Learned estimates of DFT results for real and hypothetical materials.

Task: estimate the ML-r2SCAN result for tetragonal LaGe2 in #141.
Answer: reflectance (λ = 633 nm) 57.0 %

Q: What does ML-r2SCAN+rVV10 with HSE06 band edges give for CaSe (100) (Fm-3m) with a Ba2HfS4 (101) (I4/mmm) overlayer?
A: The CBO (film − the substrate) is -1.40 eV.

Q: What does ML-r2SCAN+rVV10 give for tetragonal PtZr8K2C5N3 in #123?
A: The lowest plasmon frequency is 13.4 eV.

Task: estimate the ML-r2SCAN result for monoclinic AuCaLa3 in #8.
Answer: bulk modulus 28 GPa

Q: What does ML-r2SCAN+rVV10 and r2SCAN give for triclinic Ag4Y2Gd2SeSO6 in #2?
A: The e⁻ polaron eff. mass is 0.54 m0.

Task: estimate the ML-r2SCAN result for trigonal Ni3Fe2V11Ge9 in #143.
Answer: r.m.s. Fermi speed 1.35 ×10⁵ m/s

Task: estimate the ML-r2SCAN+rVV10 result for orthorhombic AgK2SbS4 in #34 (T = 300 K).
Answer: wave-like tunneling share of κ_L in percent 36.1

Q: What does ML-r2SCAN give for rhombohedral GaIrFeW in #155?
A: The C44 is 112.4 GPa.

Task: estimate the ML-r2SCAN result for Rb3Sc6Nb2VO18 in P1 (at 300 K).
Answer: median lifetime of heat-carrying phonons 6.8 ps

Q: What does ML-r2SCAN+rVV10 give for Ca2Bi2C24N in Pmmm?
A: The cohesive energy E_c is 7.03 eV per atom.

Q: What does ML-r2SCAN+rVV10 shifted to the HSE06 gap give for tetragonal Ag6Ba3Br4Cl8 in #141?
A: The predicted E_onset − E_g is 0.560 eV.

Q: What does ML-GW (G0W0 from r2SCAN) give for monoclinic Zn2AgS4 in #10?
A: The bandgap calculated with spin–orbit coupling (SOC) is 1.05 eV.

Q: What does ML-r2SCAN give for RuBi2 in C2/m?
A: The interband contribution to ε_2 at 0.75 eV is 32.1.

Q: What does ML-r2SCAN+SOC give for trigonal ScCo2Ac3O9 in #164?
A: The α (VB spin splitting) is 0.0000 eV Å.

Q: What does ML-r2SCAN+rVV10 give for Sr7Sb3N2 in I4/mmm?
A: The average sound velocity is 2.70 km s⁻¹.

Task: estimate the ML-r2SCAN+rVV10 result for the Co (0001)–SrF2 (111) (fluorite type) interface (remark: this method failed a lab check).
Answer: Young–Dupré contact angle 144 deg

Q: What does ML-r2SCAN give for orthorhombic Rh3Ru4Pd2Zn9Zr9 in #74?
A: The reflectance (λ = 450 nm) is 53.7 %.

Q: What does ML-r2SCAN+rVV10 give for orthorhombic Nd2Sb3 in #52?
A: The D(E_F) with spin-orbit interaction is 0.246 per eV per atom.

Q: What does ML-r2SCAN+SOC give for triclinic C6H7BaI2NO in #2?
A: The SOC-induced valence-band spin splitting is 0.00 meV.

Task: estimate the ML-r2SCAN result for trigonal Y6Cu3As4P8Pd9 in #164.
Answer: smallest intraband plasma frequency 1.73 eV

Task: estimate the ML-r2SCAN result for monoclinic AlPt3Sr3 in #8.
Answer: volume-normalized absorption cross section of a small nanosphere in water (700–1350 nm) 7.30 μm²/μm³

Q: What does ML-r2SCAN give for Sc3C2 in I4/mmm?
A: The volume-normalized absorption cross section of a small nanosphere in water (400–700 nm) is 16.2 μm²/μm³.

Task: estimate the ML-r2SCAN+U+rVV10 result for KCr2O2Cl7 in C2/c.
Answer: C12 9 GPa

Q: What does ML-r2SCAN give for tetragonal YHf6Zr4AsPt3 in #99?
A: The Ranganathan–Ostoja-Starzewski anisotropy index is 0.38.